Neural-network predictions for materials that may not exist

crystal	method	remark	density [g/cm3]
amorphous HfNbOx (Hf:Nb = 64:36)	ML-r2SCAN+rVV10	a learned potential made the glass	7.48
amorphous Ge–Te–Se (29 at.% Ge, 40 at.% Te and 31 at.% Se)	ML-r2SCAN+rVV10	a learned potential made the glass	4.89
amorphous Ge–Te–Se (20 at.% Ge, 65 at.% Te and 15 at.% Se)	ML-r2SCAN+rVV10	a learned potential made the glass	5.23
amorphous NbAlSiOx (Nb:Al:Si = 46:36:18)	ML-r2SCAN+rVV10	a learned potential made the glass	3.62
amorphous LaBaOx (La:Ba = 75:25)	ML-r2SCAN+rVV10	a learned potential made the glass	5.90
amorphous Si59Ga17Ta13Zr11 oxynitride with 64% N	ML-r2SCAN+rVV10	a learned potential made the glass	4.56
amorphous SiAlMgOx (Si:Al:Mg = 45:28:27)	ML-r2SCAN+rVV10	a learned potential made the glass	2.72
Co–Al–P glass (89 at.% Co, 6 at.% Al and 5 at.% P)	ML-r²SCAN	a learned potential made the glass	8.33
amorphous Fe–Al–B (51 at.% Fe, 5 at.% Al and 44 at.% B)	ML-r²SCAN	a learned potential made the glass	6.44
amorphous ZnInGaMgOx (Zn:In:Ga:Mg = 48:21:19:12)	ML-r2SCAN+rVV10	a learned potential made the glass	5.56
amorphous Si-Sr-Lu-O-N (cation ratio Si:Sr:Lu = 51:28:21, N/(N+O) = 0.48)	ML-r2SCAN+rVV10	a learned potential made the glass	4.76
amorphous Ge–Sb–Te–S (15 at.% Ge, 4 at.% Sb, 21 at.% Te and 60 at.% S)	ML-r2SCAN+rVV10	a learned potential made the glass	3.49
amorphous Sn–Si–Se (8 at.% Sn, 55 at.% Si and 37 at.% Se)	ML-r2SCAN+rVV10	a learned potential made the glass	3.57
amorphous Sn–Ge–As–Se (3 at.% Sn, 40 at.% Ge, 12 at.% As and 45 at.% Se)	ML-r2SCAN+rVV10	a learned potential made the glass	4.79
amorphous In38B33Sn20Co9 oxide	ML-r2SCAN+rVV10	a learned potential made the glass	5.50
W–Zr–La–B glass (64 at.% W, 15 at.% Zr, 11 at.% La and 10 at.% B)	ML-r²SCAN	a learned potential made the glass	13.35
amorphous Ti52Y48 oxide	ML-r2SCAN+rVV10	a learned potential made the glass	4.63
amorphous Li–Se–S (14 at.% Li, 74 at.% Se and 12 at.% S)	ML-r2SCAN+rVV10	a learned potential made the glass	3.99
amorphous Ir oxynitride with 48% N	ML-r2SCAN+rVV10	a learned potential made the glass	9.93
amorphous Zr75Si25 oxide	ML-r2SCAN+rVV10	a learned potential made the glass	4.70
amorphous GaAlSnSiOx (Ga:Al:Sn:Si = 33:26:22:19)	ML-r2SCAN+rVV10	a learned potential made the glass	4.50
amorphous Si-Ca-Ga-Ta-O-N (cation ratio Si:Ca:Ga:Ta = 45:22:21:12, N/(N+O) = 0.3)	ML-r2SCAN+rVV10	a learned potential made the glass	4.09
amorphous Si88Hf5Co5Te2 oxide	ML-r2SCAN+rVV10	a learned potential made the glass	2.65
amorphous Si54Ba32Al14 oxide	ML-r2SCAN+rVV10	a learned potential made the glass	3.63
amorphous Zr-doped HfO2 (20 cation % Zr)	ML-r2SCAN+rVV10	a learned potential made the glass	8.72
amorphous SiZnZrOx (Si:Zn:Zr = 73:15:12)	ML-r2SCAN+rVV10	a learned potential made the glass	2.86
amorphous Sb30Se60Te10	ML-r2SCAN+rVV10	a learned potential made the glass	5.22
amorphous HfZrAlLaOx (Hf:Zr:Al:La = 31:30:28:11)	ML-r2SCAN+rVV10	a learned potential made the glass	6.39
amorphous Hf40La21Al20Cu19 oxide	ML-r2SCAN+rVV10	a learned potential made the glass	7.12
amorphous Sn–Te–Se (4 at.% Sn, 22 at.% Te and 74 at.% Se)	ML-r2SCAN+rVV10	a learned potential made the glass	4.72
amorphous Ge23Se61S8Te8	ML-r2SCAN+rVV10	a learned potential made the glass	4.13
amorphous HfScAlTaOx (Hf:Sc:Al:Ta = 67:15:10:8)	ML-r2SCAN+rVV10	a learned potential made the glass	8.21